Machine-learning estimates, not calculations

silicon, complex of substitutional sulfur on the silicon sublattice and interstitial cobalt / ML-HSE06 / complex binding energy for total charge 0: 0.98 eV
wurtzite GaN, Ge replacing a Ga atom paired with Si at a N site / ML-HSE06 / complex binding energy for total charge 0: 1.03 eV
baddeleyite (ZrO2), single Ca atom replacing Zr as a nearest neighbour of one Cu atom in an interstitial position / ML-predicted HSE06 / complex binding energy for total charge -1: 0.7 eV
alpha-Al2O3 (R-3c), Sn on Al's site next to a vacancy of O / ML-estimated HSE06 / binding energy (positive if they attract) (Sn_Al(+1) + v_O(0) → Sn_Al–v_O(+1)): 2.04 eV
2H-AlN, complex of Ba at an Al site and a Hf atom occupying an Al site / estimated HSE06 / binding energy (positive if they attract) (Ba_Al(-1) + Hf_Al(+1) → Ba_Al–Hf_Al(0)): 0.71 eV
α-quartz SiO2 (P3221), Ge on Si's site next to Se on O's site / estimated HSE06 / equilibrium binding energy at mid-gap: 0.53 eV
diamond-cubic Ge, Li in place of one Ge atom beside As on the Ge site / surrogate HSE06 / complex binding energy with E_F at the valence band's top: 1.02 eV
HfO2 (Pca21), interstitial Mn next to an interstitial N atom / ML-predicted HSE06 / defect-pair binding energy for Mn_i(-3) + N_i(-1) → Mn_i–N_i(-4): 0.21 eV
4H-SiC, single Fe interstitial with the P-on-C substitution as its nearest neighbour / surrogate HSE06 / binding energy at E_F = mid-gap: -0.42 eV
HfZrO4 (Pc), Cu on Hf's site next to K on Hf's site, an ordered alloy / ML-estimated HSE06 / binding energy (attraction positive) for Cu_Hf(-1) + K_Hf(+1) → Cu_Hf–K_Hf(0): 1.76 eV
hexagonal La2O3, Cu_La substitutional defect in the first coordination shell of a vacancy left by a missing La atom / ML-HSE06 / charge-conserving binding energy for Cu_La(0) + v_La(-1) → Cu_La–v_La(-1): 1.03 eV
zircon, ZrSiO4, Lu_Zr-Te_O complex / ML-predicted HSE06 / neutral-state association energy: 2.11 eV